1. TiB2 on β-Ga2O3(100): ML-r2SCAN with HSE06 band edges (remark: this method failed a lab check) Schottky barrier Φn 0.17 eV